Machine-learning estimates, not calculations

4H-silicon carbide in #186, Ge(Si)-Pt(C) complex | surrogate HSE06 hybrid DFT (remark: shallow levels aren't counted) | E(4+/3+) - E_VBM 0.05 eV
zinc-blende AlAs in F-43m, Sc on Al's site next to interstitial C | ML-predicted HSE06 hybrid DFT (remark: shallow levels aren't counted) | E(2+/1+) - E_VBM 0.28 eV